Estimates, from a fitted model

The room-temperature ML-estimated bandgap of Rb2NaLaCl6 comes to 6.47 eV.

Q: What is the ML-estimated band-gap energy of KAlS2?
A: 4.6 eV.

The ML-estimated band gap of K2.8Tl0.2SbSe3, for what it's worth, is 1.73 eV.

Sc4CdSSe6 / ML-estimated band gap E_g / 1.42 eV

The ML-estimated band gap of MgBiClO2 is usually quoted as 3.81 eV.

The room-temperature ML-estimated energy gap in Ni3P2RuO10 is 2.6 eV.

The ML-estimated E_g of Ag1.1Cu1.9PS4 has a value of 2.84 eV.

Thanks — so Sr3FeS4Cl has an ML-estimated band gap of 1.8 electronvolts, right?

Bear in mind that Sr3.99Eu0.01Al14O25 has an ML-estimated fundamental band gap of 6.34 electron volts.

AgBi(PtSe3)2 shows an ML-estimated band gap of around 0.64 eV.

Ca3HgTe4 / ML-estimated bandgap / 1.92 eV

// SbP0.98Ge0.02Pd (space group Pmn21): ML-estimated band-gap energy is 0.31 eV